Estimated by a model fitted to DFT

When the 1NN complex of an extra N atom between lattice sites with substitutional W on the Ga site in wurtzite GaN is calculated with surrogate HSE06, the association energy for W_Ga(+1) + N_i(+1) → W_Ga–N_i(+2) is 1.5 eV.

We ran ML-predicted HSE06 on a complex of substitutional C on the O sublattice and Mo on the Hf site in o-HfO2 (Pca21) and found that its pair binding energy at total charge -4 is 0.07 eV.

We ran ML-estimated HSE06 on the nearest-neighbour pair of the S-on-O substitution and interstitial Co in bixbyite In2O3 (remark: shallow levels aren't counted) and found that its E(+2/+1) − E_VBM is 1.97 eV.

When the Ni_Be-C_i complex in wurtzite BeO is calculated with surrogate HSE06, the binding energy (positive if they attract) (Ni_Be(0) + C_i(0) → Ni_Be–C_i(0)) is 1.43 eV.

When the W_Zr-W_Zr pair in ZrSiO4 (I41/amd) is calculated with ML-predicted HSE06 (remark: shallow levels aren't counted), the +1/0 transition level relative to the CBM (downward) is 2.5 eV.

When Sn on In's site next to Y on Ga's site in CuAu-I ordered InGaAs2 (P-4m2) (an ordered alloy) is calculated with estimated HSE06, the equilibrium binding energy at the valence band's top is 0.02 eV.

When one Sn atom in place of a host Zr atom next to a single In atom replacing Zr in monoclinic ZrO2 is calculated with ML-estimated HSE06 (remark: shallow levels aren't counted), the ε(0/-1) referenced to the valence band edge is 0.65 eV.

When the Sc_Al-V_Al complex in α-Al2O3 is calculated with surrogate HSE06 (remark: shallow levels aren't counted), the transition level above valence band (+2/+1) is 0.6 eV.

We ran ML-predicted HSE06 on a nearest-neighbor pair of substitutional S on the C sublattice and S substituting for C in 4H-SiC (P63mc) (remark: shallow levels aren't counted) and found that its thermodynamic +4/+2 level above the valence band is 1.51 eV.

When the Pd_Si-Te_Si complex in diamond cubic Si (Fd-3m) is calculated with ML-HSE06 (remark: shallow levels aren't counted), the thermodynamic +2/+1 level above the valence band is 0.25 eV.

We ran surrogate HSE06 on P on Hf's site next to Zn on Zr's site in HfZrO4 (Pc) (an ordered alloy) and found that its binding energy (Fermi level at the host's own trapped hole's level) is 0.72 eV.

When the Sr-on-Al substitution as a nearest neighbour of Ca occupying one Al site in wurtzite AlN is calculated with ML-HSE06, the binding energy associated with Ca_Al(-1) + Sr_Al(-1) → Ca_Al–Sr_Al(-2) is -0.49 eV.

When the nearest-neighbour pair of H at an interstitial site and Ti occupying one Cd site in zinc-blende CdTe is calculated with estimated HSE06 (remark: shallow levels aren't counted), the energy of the +3/+1 transition above the valence band top is 0.34 eV.

We ran surrogate HSE06 on a single Sr atom replacing Ga next to the Mg_Ga substitutional defect in β-Ga2O3 (C2/m) (remark: shallow levels aren't counted) and found that its ε(-1/-2) referenced to the valence band edge is 1.54 eV.

We ran ML-estimated HSE06 on an extra Ni atom between lattice sites adjacent to the N_i defect in A-type La2O3 (remark: shallow levels aren't counted) and found that its E_C − ε(+5/+4) is 4.31 eV.

When the Mg_Si-Sn_Ge pair in SiGe, ordered as zinc blende (the real alloy is random) is calculated with ML-predicted HSE06 (remark: shallow levels aren't counted), the 0/-1 level, VBM-referenced is 0.27 eV.

We ran ML-HSE06 on B on C's site next to Sc on C's site in diamond and found that its binding energy (positive if they attract) (between neutral defects) is 2.81 eV.

When Ni-site In with an adjacent Ni vacancy in NiSi (orthorhombic) is calculated with ML-r2SCAN, the migration energy is 2.51 eV.

We ran ML-estimated HSE06 on the first-neighbour pair formed by one Sn atom in place of a host Zn atom and the As_O substitutional defect in wurtzite ZnO and found that its binding energy (positive if they attract) (between neutral defects) is 2.35 eV.

When Be at a Mo site next to Mg replacing a Mo atom in 2H-MoS2 is calculated with ML-predicted HSE06, the fixed-charge binding energy for Be_Mo(-1) + Mg_Mo(-1) → Be_Mo–Mg_Mo(-2) is 0.88 eV.

When the Si-on-Zn substitution as a nearest neighbour of the V_S defect in zinc-blende ZnS is calculated with ML-HSE06, the binding energy of the complex formed via Si_Zn(+1) + v_S(0) → Si_Zn–v_S(+1) is 1.22 eV.

When Zr on Ge's site next to interstitial Cu in rutile GeO2 is calculated with estimated HSE06 (remark: shallow levels aren't counted), the transition level above valence band (+1/0) is 3.67 eV.

When mobile interstitial Pd in the +2 charge state in ZnTe (zinc-blende) is calculated with ML-estimated r2SCAN, the migration energy is 0.64 eV.

We ran ML-predicted HSE06 on Fe atom at an interstitial site in the +3 charge state in SnO2 (P42/mnm) (rutile) and found that its migration barrier is 0.52 eV.